- C6H14NbN4O12 in P-1: ML-r²SCAN+rVV10 longitudinal sound velocity 4.14 km s⁻¹
- CaThV2O8 in I-4m2, no. 119, vanadium antisite on the thorium site: ML-DD-RSH-CAM (remark: further charges may be stable) acceptor level (0/-) below E_c 2.12 eV
- Mg9TeSe6S2 in P-1, at 300 K: ML-r²SCAN+rVV10 anharmonic phonon line width in % of frequency (heat-capacity-weighted average) 2.54
- Fe6In2OC in Fm-3m, no. 225: ML-r2SCAN meta-GGA interband contribution to ε_2 at 3 eV 13.0
- Cr4N3 in I4/mmm, no. 139: ML-r2SCAN meta-GGA first (lowest) plasmon energy 12.6 eV
- CaMg10Ag2 in Fmmm, no. 69: ML-r2SCAN meta-GGA interband contribution to ε_2 at 2 eV 12.4
- ordered ZnTe0.25Se0.75 in P-43m, no. 215: ML-r²SCAN+rVV10 and r²SCAN longitudinal piezoelectric e constant maximised over direction 0.01 C/m2
- Hf8Ta3TiGe9Bi3 in Amm2: ML-r2SCAN meta-GGA D(E_F) with spin-orbit interaction 0.378 per eV per atom
- Zr2N3B5 in Cmc21: ML-r2SCAN meta-GGA (ρλ)_max (worst transport axis) 129 ×10⁻¹⁶ Ω m²
- Sr2CaPd3Sn4 in P-4m2: ML-r²SCAN+rVV10 dip position in the reflection spectrum 426 nm
- Tl(0001)–LiAlO2(100) (γ-LiAlO2 structure) interface: ML-r²SCAN+rVV10 (remark: this method failed a lab check) work of adhesion W_ad (at most 2γ_metal) 0.347 J/m2
- Ba2YBiTe5 in Cmc21: ML-r²SCAN+rVV10 shifted to the HSE06 gap zero-frequency electronic birefringence Δn(0) 0.168
- AgPt2PbSe2S3 in P-42m: ML-r²SCAN+rVV10 atomization energy per atom 4.02 eV atom⁻¹
- ZnFe2Mo6O15 in Immm, no. 71: ML-r2SCAN meta-GGA energetic preference for ferromagnetism over the lowest-lying alternative ordering -71 meV per magnetic atom
- YAl2Sb in P4/mmm, no. 123: ML-r2SCAN meta-GGA interband contribution to ε_2 at 1.5 eV 30.0
- BaCuIn6 in P4/mmm, no. 123: ML-r2SCAN meta-GGA plasmonic figure of merit −ε′/ε″ at 633 nm 0.18
- La2Ni2Sn in P4_12_12, no. 92: ML-r2SCAN meta-GGA atomization energy per atom 4.65 eV atom⁻¹
- EuTiAsO6 in P312: ML-r²SCAN shifted to the HSE06 gap coefficient of direct absorption for 589 nm light 0.0 per μm
- MgSnO3 in C2/c, neutral O vacancy: ML-HSE06 hybrid DFT change in net magnetic moment per vacancy 0.002 μ_B
- La3SnO6 in Cmc2_1, no. 36: ML-r2SCAN meta-GGA interband contribution to ε_2 at 3 eV 0.593
- Sr2Pd3Sn4Ni in P-4m2: ML-r2SCAN meta-GGA interband contribution to ε_2 at 1.25 eV 22.9
- Ba3ZnV4O14 in P-1, no. 2: ML-r²SCAN shifted to the HSE06 gap ideal PCE at 0.5 μm absorber thickness (direct transitions only) 0.0 %
- R-3m GeSb2Te4(0001) on C2/c Y2SiO5(20-1): ML-r²SCAN+rVV10 with HSE06 band edges CBM of GeSb2Te4 relative to Y2SiO5 -3.57 eV
- Au4Pt4Rh in I4/mmm, no. 139: ML-r2SCAN meta-GGA ⟨ε_2^inter⟩ (800–2500 nm) 55.5
- CoScO4 in Cmcm, no. 63: ML-r²SCAN+U longitudinal sound velocity 7.04 km s⁻¹
- Sr2PdZrO6 in C2, no. 5: ML-r2SCAN meta-GGA universal anisotropic index 0.38
- Ca2Pd3InSi4 in P1, no. 1: ML-r2SCAN meta-GGA real part ε_1 of the complex permittivity for 633 nm light -3.8
- TlPt2S4 in Pnma: ML-r²SCAN with spin–orbit coupling valence-band spin-splitting coefficient α 0.0000 eV Å
- CaV5SnBi3O20 in P2_1/m, no. 11, at 300 K: ML-r2SCAN meta-GGA 100 × τ_4ph⁻¹/τ_total⁻¹ for heat-carrying modes 15.9
- Ta4MnSe10 in R3m, no. 160: ML-r²SCAN+rVV10 D(E_F) with spin-orbit interaction 0.432 per eV per atom
- Ba2YInS5 in P23, no. 195: ML-r²SCAN+rVV10 F_vib including zero-point energy at 100 K 25.9 meV atom⁻¹
- YFeGaSi2 in P3m1, no. 156: ML-r2SCAN meta-GGA V/N 17.5 Å3/atom